Surrogate-model predictions for materials that may not exist (not first-principles results).

Compound, Symmetry, Theory, Result
ScPd2In4, P4/mmm, ML-r²SCAN, minimum plasma energy ħω_p 4.03 eV
Tb3Zr3Al8In3Ge6N3, Imm2, ML-r²SCAN, volume-normalized absorption cross section of a small nanosphere in water (700–1350 nm) 3.91 μm²/μm³
Cr2SeO6(100) surface, P4_2/mnm, ML-r2SCAN+U, estimated surface electronic gap 1.02 eV
SrK2SnSe2S2, C2, ML-r2SCAN+rVV10, zero-point energy correction 26.4 meV per atom